Approximate values: calculated results with some random noise added.

Based on approximate r²SCAN+rVV10 with HSE06 band edges, the electron barrier from the lower sheet into the upper for GeBi2Te4 on GaS is estimated at -1.61 eV.
For the Cl$_{\mathrm{O}}$–Zr$_{\mathrm{Ga}}$ center in monoclinic Ga$_{2}$O$_{3}$, we find the approximate HSE06 hybrid DFT binding energy (positive if they attract) (between neutral defects) to be about -0.94 eV.
System: S on O's site next to Si on Ga's site in β-Ga2O3 (C2/m); functional: approximate r2SCAN meta-GGA; transition level above valence band (+3/+1): about 0.44 eV.
Applied to interstitial boron diffusion in Ga$_{2}$O$_{3}$ (C2/m, β-phase, triply positive), approximate HSE06 hybrid DFT gives the migration barrier (along [0 1 0]) as 1.2 eV.
Entry for Ni migration by the interstitial mechanism in SrTiO3 (I4/mcm, tetragonal, charge +2) (remark: At the highest saddle the closed shell isn't the lowest electronic state; If the spin changes on the way, to 2 unpaired electrons, the barrier in r2SCAN could be as low as 1.77 eV; If the spin changes on the way, to 2 unpaired electrons, the barrier in HSE06 could be as low as 1.78 eV): approximate HSE06 hybrid DFT migration barrier (in all three dimensions) = 2.87 eV.
According to approximate r2SCAN meta-GGA, the segregation energy (from the interior of Si0.5Ge0.5) for O as an interstitial at the interface of Si0.5Ge0.5 on Si(001) (0.84×10¹⁴ per cm²) (remark: the alloy is an ordered stand-in) equals 0.07 eV.
Applied to the C$_{\mathrm{Ge}}$–N$_{\mathrm{Ge}}$ center in diamond-cubic Ge, approximate HSE06 hybrid DFT gives the binding energy (positive if they attract) (C_Ge(0) + N_Ge(-1) + 2 e⁻ → C_Ge–N_Ge(-3)) as about 1.08 eV.
We report the approximate r²SCAN+rVV10 with HSE06 band edges hole barrier from the lower sheet into the upper for the 2D heterostructure WSe$_{2}$/PbI$_{2}$ (remark: this method failed a lab check: barrier for holes) as -1.30 eV.
Here the segregation energy (from the interior of Si) for As in place of Ge or Si at the interface of Si0.75Ge0.25 on Si(001) (1.69×10¹⁴ per cm²) (remark: the alloy is an ordered stand-in) is given by approximate r2SCAN meta-GGA as -0.1 eV.
For the Ru (10$\bar{1}$5) grain boundary with C at interstitial site 1, the approximate r2SCAN meta-GGA segregation energy per defect is about -1.71 eV.
The approximate r2SCAN meta-GGA value of the transition level above valence band (0/-2) for the F$_{\mathrm{O}}$–Zn$_{\mathrm{Al}}$ center in α-Al$_{2}$O$_{3}$ (R$\bar{3}$c) is 7.35 eV.
